| compound | space group | system | functional | remark | result |
|---|---|---|---|---|---|
| Na3OF | P21/c | - | ML-r²SCAN | - | hole mass 9.9 m_e |
| cubic CdTe | F4̄3m, #216 | In substituting for Cd (InCd), at the defect's most favorable μ limit | ML-r2SCAN+rVV10 with HSE06 band edges | further charges may be stable | formation energy with Fermi level in mid gap -0.05 eV |
| HfP2Se6 | C2 | - | ML-r2SCAN+rVV10 | - | hole mass 1.20 m_e |
| Si(111) with a V₃Pt overlayer, with segregated Sb | - | - | ML-r²SCAN | - | interface energy 0.52 J/m² |